# Predictions of a model fitted to DFT for possibly hypothetical materials

When HfB2 (11-20) on Pb2ZrTiO6 (110) [perovskite (100)] is calculated with ML-r2SCAN+rVV10, the shortest distance across is 1.6 Å.
We ran ML-r2SCAN+rVV10 on Fd-3m C(110) on P-6m2 WC(10-10) and found that its shortest distance across is 1.5 Å.
When ZrSi2 (010) on ScPdSb (100) is calculated with ML-r2SCAN+rVV10, the shortest distance across is 2.5 Å.
We ran ML-r2SCAN+rVV10 on GaAs (100) on ZnAl2O4 (110), fit 2 and found that its shortest distance across is 1.9 Å.
When Fm-3m VN(100) on I-42d ZnGeP2(100) is calculated with ML-r2SCAN+rVV10, the shortest distance across is 2.3 Å.
We ran ML-r2SCAN+rVV10 on MnBi (10-11) on Sb2Te2Se (0001) and found that its shortest distance across is 2.8 Å.
We ran ML-r2SCAN+rVV10 on Mn2Au (103) on Ag3Sn (100) and found that its shortest distance across is 2.7 Å.
We ran ML-r2SCAN+rVV10 on TaS2 (0001) on TiW (111) [bcc (111)] and found that its shortest distance across is 2.3 Å.